ML estimates for materials that may not exist (not first-principles results)

InCo3Ti2 (P4/mmm, no. 123) by ML-r²SCAN => ρ(300 K) 31 μΩ·cm
VRa3F10 (Cmcm, no. 63) by ML-r²SCAN => predicted bandgap 1.0 eV